a film of Sb(0001) on SnSe2(0001) was studied in ML-r2SCAN+rVV10 (remark: this method failed a lab check), where its work of separation W_sep equals 0.35 J/m².

F-43m GaP(110) on Pca21 ZrO2(110), fit 2 was studied in ML-r2SCAN+rVV10 (remark: this method failed a lab check), where its work of separation W_sep equals 1.13 J/m².

I4/mmm NbGa3(112) on R3c BiFeO3(11-20) was studied in ML-r2SCAN+rVV10 (remark: this method failed a lab check), where its work of separation W_sep equals 2.04 J/m².

Within ML-r2SCAN+rVV10, a film of PbO(100) on SrN2O6(110) (remark: this method failed a lab check) is found to have a work of separation W_sep of 0.19 J/m².

Within ML-r2SCAN+rVV10, Pnma Sn2S3(001) on P-3m1 MgCl2(0001) (remark: this method failed a lab check) is found to have a work of separation W_sep of 0.16 J/m².

a film of cubic ZnS(110) on SiC(111)B [F-43m] was studied in ML-r2SCAN+rVV10 (remark: this method failed a lab check), where its work of separation W_sep equals 1.57 J/m².

Fm-3m ThGe(100) on Pnma BaH2(100) was studied in ML-r2SCAN+rVV10 (remark: this method failed a lab check), where its work of separation W_sep equals 1.11 J/m².

Within ML-r2SCAN+rVV10, a film of CaMg2N2(10-11) on Au(111) (remark: this method failed a lab check) is found to have a work of separation W_sep of 1.36 J/m².

a film of Na(110) on Ba3TiS5(001) was studied in ML-r2SCAN+rVV10 (remark: this method failed a lab check), where its work of separation W_sep equals 0.59 J/m².

a film of Ni3N(11-21) on Bi2Se3(0001) was studied in ML-r2SCAN+rVV10 (remark: this method failed a lab check), where its work of separation W_sep equals 1.47 J/m².

Within ML-r2SCAN+rVV10, a film of ZnTe(110) on W2B(001) (remark: this method failed a lab check) is found to have a work of separation W_sep of 2.27 J/m².

a film of CuAl2(110) on La2BiO2(103) was studied in ML-r2SCAN+rVV10 (remark: this method failed a lab check), where its work of separation W_sep equals 1.31 J/m².

Within ML-r2SCAN+rVV10, a film of Al(110) on trigonal SiO2(01-11) (remark: this method failed a lab check) is found to have a work of separation W_sep of 1.27 J/m².

a film of La2Si2O7(011) on K3OI(100) was studied in ML-r2SCAN+rVV10 (remark: this method failed a lab check), where its work of separation W_sep equals 1.35 J/m².

R-3c LaCuO3(01-12) on C2221 Y3TaO7(010) was studied in ML-r2SCAN+rVV10 (remark: this method failed a lab check), where its work of separation W_sep equals 2.03 J/m².

Within ML-r2SCAN+rVV10, a film of Ag(110) on Sr2Ta2O7(010) (remark: this method failed a lab check) is found to have a work of separation W_sep of 0.75 J/m².